According to ML-DFT-r2SCAN, Zr₂Ni₂SnSb (I4̄2d, tetragonal) has a total magnetic moment per atom of 0.000 μ_B/atom.
According to ML-PBEsol, on the structure from r2SCAN, of the electrons alone, at long wavelengths, BaMg₂Sn₂O₇ (I4/mmm, tetragonal) has an optical index n of 2.03.